Surrogate-model predictions for real and hypothetical materials (not calculations):

[ML-r2SCAN with HSE06's shift] amorphous gallium calcium yttrium oxide (Ca/(Ga+Ca+Y) = 0.1, Y/(Ga+Ca+Y) = 0.07) (remark: a learned potential made the glass; this method failed a lab check): predicted Tauc gap = 3.64 eV
[ML-r2SCAN with HSE06's shift] amorphous aluminum tin zinc oxide (Sn/(Al+Sn+Zn) = 0.4, Zn/(Al+Sn+Zn) = 0.09) (remark: a learned potential made the glass; this method failed a lab check): predicted Tauc gap = 3.22 eV
[ML-r2SCAN with HSE06's shift] amorphous Si54Al46 oxynitride with 47% N (remark: a learned potential made the glass; this method failed a lab check): predicted Tauc gap = 5.10 eV
[ML-r2SCAN with HSE06's shift] amorphous aluminum hafnium scandium silicon oxide (Hf/(Al+Hf+Sc+Si) = 0.26, Sc/(Al+Hf+Sc+Si) = 0.07, Si/(Al+Hf+Sc+Si) = 0.05) (remark: a learned potential made the glass; this method failed a lab check): predicted Tauc gap = 5.92 eV
[ML-r2SCAN with HSE06's shift] amorphous As–Sb–Se–S (21 at.% As, 39 at.% Sb, 36 at.% Se and 4 at.% S) (remark: a learned potential made the glass; this method failed a lab check): predicted Tauc gap = 0.88 eV
[ML-r2SCAN with HSE06's shift] amorphous Ge29Se46Te25 (remark: a learned potential made the glass; this method failed a lab check): predicted Tauc gap = 1.09 eV
[ML-r2SCAN with HSE06's shift] amorphous Ge42Ga58 (remark: a learned potential made the glass; this method failed a lab check): predicted Tauc gap = 0.67 eV
[ML-r2SCAN with HSE06's shift] amorphous Ga–Ge–S (35 at.% Ga, 14 at.% Ge and 51 at.% S) (remark: a learned potential made the glass; this method failed a lab check): predicted Tauc gap = 1.58 eV
[ML-r2SCAN with HSE06's shift] amorphous Ag–Sb–Te (9 at.% Ag, 18 at.% Sb and 73 at.% Te) (remark: a learned potential made the glass; this method failed a lab check): predicted Tauc gap = 0.42 eV
[ML-r2SCAN with HSE06's shift] amorphous titanium niobium boron oxide (Nb/(Ti+Nb+B) = 0.4, B/(Ti+Nb+B) = 0.05) (remark: a learned potential made the glass; this method failed a lab check): predicted Tauc gap = 4.07 eV
[ML-r2SCAN with HSE06's shift] amorphous Ge–Si–Sb–S (57 at.% Ge, 9 at.% Si, 7 at.% Sb and 27 at.% S) (remark: a learned potential made the glass; this method failed a lab check): predicted Tauc gap = 0.59 eV
[ML-r2SCAN with HSE06's shift] amorphous Ge–Se–S (5 at.% Ge, 80 at.% Se and 15 at.% S) (remark: a learned potential made the glass; this method failed a lab check): predicted Tauc gap = 1.59 eV
[ML-r2SCAN with HSE06's shift] amorphous Hf61Si22La17 oxide (remark: a learned potential made the glass; this method failed a lab check): predicted Tauc gap = 5.75 eV
[ML-r2SCAN with HSE06's shift] amorphous In–Al–Te (47 at.% In, 21 at.% Al and 32 at.% Te) (remark: a learned potential made the glass; this method failed a lab check): predicted Tauc gap = 0.68 eV
[ML-r2SCAN with HSE06's shift] amorphous SiBaON (22.7 at.% Si, 22.7 at.% Ba, 27.3 at.% O and 27.3 at.% N) (remark: a learned potential made the glass; this method failed a lab check): predicted Tauc gap = 3.45 eV
[ML-r2SCAN with HSE06's shift] amorphous phosphorus silicon tellurium oxide (Si/(P+Si+Te) = 0.23, Te/(P+Si+Te) = 0.12) (remark: a learned potential made the glass; this method failed a lab check): predicted Tauc gap = 4.79 eV
[ML-r2SCAN with HSE06's shift] amorphous Nb59Ta19Te13Zn9 oxide (remark: a learned potential made the glass; this method failed a lab check): predicted Tauc gap = 4.07 eV
[ML-r2SCAN with HSE06's shift] amorphous hafnium zirconium silicon oxide (Hf0.62Zr0.29Si0.09O2) (remark: a learned potential made the glass; this method failed a lab check): predicted Tauc gap = 5.34 eV
[ML-r2SCAN with HSE06's shift] amorphous Si50La39Ti11 oxide (remark: a learned potential made the glass; this method failed a lab check): predicted Tauc gap = 4.69 eV
[ML-r2SCAN with HSE06's shift] amorphous silicon aluminum calcium oxide (Al/(Si+Al+Ca) = 0.14, Ca/(Si+Al+Ca) = 0.12) (remark: a learned potential made the glass; this method failed a lab check): predicted Tauc gap = 6.98 eV
[ML-r2SCAN with HSE06's shift] amorphous scandium aluminum hafnium oxide (Al/(Sc+Al+Hf) = 0.36, Hf/(Sc+Al+Hf) = 0.26) (remark: a learned potential made the glass; this method failed a lab check): predicted Tauc gap = 5.63 eV
[ML-r2SCAN with HSE06's shift] amorphous lutetium aluminum hafnium oxide (Al/(Lu+Al+Hf) = 0.36, Hf/(Lu+Al+Hf) = 0.21) (remark: a learned potential made the glass; this method failed a lab check): predicted Tauc gap = 5.61 eV
[ML-r2SCAN with HSE06's shift] amorphous Ge–Se–S (28 at.% Ge, 64 at.% Se and 8 at.% S) (remark: a learned potential made the glass; this method failed a lab check): predicted Tauc gap = 1.77 eV
[ML-r2SCAN with HSE06's shift] amorphous NaSiON (40.5 at.% Na, 15 at.% Si, 33.4 at.% O and 11.1 at.% N) (remark: a learned potential made the glass; this method failed a lab check): predicted Tauc gap = 3.51 eV
[ML-r2SCAN with HSE06's shift] amorphous silicon phosphorus scandium oxide (P/(Si+P+Sc) = 0.32, Sc/(Si+P+Sc) = 0.2) (remark: a learned potential made the glass; this method failed a lab check): predicted Tauc gap = 6.44 eV
[ML-r2SCAN with HSE06's shift] amorphous silicon boron phosphorus aluminum oxide (B/(Si+B+P+Al) = 0.23, P/(Si+B+P+Al) = 0.14, Al/(Si+B+P+Al) = 0.13) (remark: a learned potential made the glass; this method failed a lab check): predicted Tauc gap = 7.63 eV
[ML-r2SCAN with HSE06's shift] amorphous boron aluminum silicon oxide (Al/(B+Al+Si) = 0.17, Si/(B+Al+Si) = 0.06) (remark: a learned potential made the glass; this method failed a lab check): predicted Tauc gap = 7.56 eV
[ML-r2SCAN with HSE06's shift] amorphous titanium strontium oxide (Sr/(Ti+Sr) = 0.17) (remark: a learned potential made the glass; this method failed a lab check): predicted Tauc gap = 4.16 eV
[ML-r2SCAN with HSE06's shift] amorphous TaLiON (29.3 at.% Ta, 10.8 at.% Li, 22.1 at.% O and 37.7 at.% N) (remark: a learned potential made the glass; this method failed a lab check): predicted Tauc gap = 3.13 eV
[ML-r2SCAN with HSE06's shift] amorphous SiBON (23.6 at.% Si, 18.5 at.% B, 23.7 at.% O and 34.2 at.% N) (remark: a learned potential made the glass; this method failed a lab check): predicted Tauc gap = 4.78 eV
[ML-r2SCAN with HSE06's shift] amorphous Ge56Ta40Ba4 oxide (remark: a learned potential made the glass; this method failed a lab check): predicted Tauc gap = 4.99 eV
[ML-r2SCAN with HSE06's shift] amorphous silicon bismuth oxide (Bi/(Si+Bi) = 0.33) (remark: a learned potential made the glass; this method failed a lab check): predicted Tauc gap = 4.47 eV